Estimates for ideal, clean interfaces

[surrogate r2SCAN+rVV10] HfO₂(001) (baddeleyite type)/Pt₃Sn(111) interface (remark: this method failed a lab check: a work of adhesion's change between two substrates): ideal work of separation = 1.11 J/m2
[surrogate r2SCAN+rVV10] P63/mmc Mo2GaC(10-10) on Pm-3m VIr3(110): ideal work of separation = 3.26 J/m2
[surrogate r2SCAN+rVV10] film of TaN(101̄0) [P6̄2m] on Ti₃Al(202̄1): ideal work of separation = 5.25 J/m2
[surrogate r2SCAN+rVV10] film of BeS(111)B on InN(0001)A: ideal work of separation = 3.35 J/m2
[surrogate r2SCAN+rVV10] film of AlSb(111)A on rhombohedral Ga₂O₃(0001): ideal work of separation = 1.25 J/m2
[surrogate r2SCAN+rVV10] Pbcn CaNb2O6(010) on Fm-3m Na2Te(110): ideal work of separation = 0.75 J/m2
[surrogate r2SCAN+rVV10] film of V₂AlC(0001) on PtF₄(100) (remark: this method failed a lab check: work of separation): ideal work of separation = 5.06 J/m2
[surrogate r2SCAN+rVV10] Co2Si-type Ni₂Si(101)/Pt(111) interface (remark: this method has passed no lab check, and failed one on pairs that react): ideal work of separation = 4.2 J/m2
[surrogate r2SCAN+rVV10] HfO₂(001) (baddeleyite type)/Sr(001) interface (remark: this method failed a lab check: a work of adhesion's change between two substrates): ideal work of separation = 1.44 J/m2
[surrogate r2SCAN+rVV10] film of Li₂Se(110) on KLuS₂(101̄4): ideal work of separation = 0.65 J/m2
[surrogate r2SCAN+rVV10] film of ZrAl₃(001) on Ge(111) (remark: this method failed a lab check: work of separation): ideal work of separation = 2.07 J/m2
[surrogate r2SCAN+rVV10] film of ZrTe₂(0001) on BaAgP(0001) (remark: this method failed a lab check: work of separation): ideal work of separation = 0.68 J/m2
[surrogate r2SCAN+rVV10] I41/amd BaCu2O2(001) on Fm-3m KCl(100): ideal work of separation = 0.39 J/m2
[surrogate r2SCAN+rVV10] Si₃N₄(101̄0) (α-silicon nitride type)/Cd(0001) interface (remark: this method failed its lab check): ideal work of separation = 1.13 J/m2
[surrogate r2SCAN+rVV10] film of LaMg(110) on ZnAl₂O₄(110) (remark: this method failed a lab check: work of separation): ideal work of separation = 2.09 J/m2
[surrogate r2SCAN+rVV10] film of Ti₂AlC(0001) on ThO₂(110) (remark: this method failed a lab check: work of separation): ideal work of separation = 1.64 J/m2
[surrogate r2SCAN+rVV10] film of NiF₂(100) on CsICl₂(101̄1): ideal work of separation = 0.25 J/m2
[surrogate r2SCAN+rVV10] lithium niobate-type LiTaO₃(101̄0)/Os(0001) interface (remark: this method failed a lab check: a work of adhesion's change between two substrates): ideal work of separation = 1.41 J/m2
[surrogate r2SCAN+rVV10] film of HfSiS(001) on IrO₂(110): ideal work of separation = 1 J/m2
[surrogate r2SCAN+rVV10] P4/nmm TaMoN(001) on I4/mmm NbGa3(001): ideal work of separation = 1.81 J/m2
[surrogate r2SCAN+rVV10] film of LaMg₂(100) on TiAlN₂(001) [rock salt (100)]: ideal work of separation = 1.41 J/m2
[surrogate r2SCAN+rVV10] film of CoB(001) on LaPb₃(111): ideal work of separation = 2.46 J/m2
[surrogate r2SCAN+rVV10] Ir(001) on PbWO4(101) (scheelite structure) (remark: this method failed a lab check: a work of adhesion's change between two substrates): ideal work of separation = 0.94 J/m2
[surrogate r2SCAN+rVV10] P42/mnm IrO2(101) on P6/mmm ThIr5(10-10): ideal work of separation = 4.23 J/m2
[surrogate r2SCAN+rVV10] film of KErS₂(101̄4) on SrHCl(001): ideal work of separation = 0.65 J/m2
[surrogate r2SCAN+rVV10] Pbcn FeAl3Si2(001) on I4/mmm Ba2SnO4(001) (remark: this method failed a lab check: work of separation): ideal work of separation = 2.17 J/m2
[surrogate r2SCAN+rVV10] film of Nd(0001) on Dy(0001): ideal work of separation = 2.26 J/m2
[surrogate r2SCAN+rVV10] film of Pd(111) on BiCuS₂(001) (remark: this method failed a lab check: work of separation): ideal work of separation = 1.67 J/m2
[surrogate r2SCAN+rVV10] wurtzite-type GaN(112̄0)/Ir(111) interface (remark: this method failed its lab check): ideal work of separation = 2.23 J/m2
[surrogate r2SCAN+rVV10] film of Ba₃W₂O₉(011̄2) on NbFeSb(110): ideal work of separation = 1.12 J/m2
[surrogate r2SCAN+rVV10] Fm-3m Ag(110) on P-3m1 ZrTe2(0001): ideal work of separation = 0.92 J/m2
[surrogate r2SCAN+rVV10] P42/mnm TaO2(100) on P4/mmm FeNi(100): ideal work of separation = 1.97 J/m2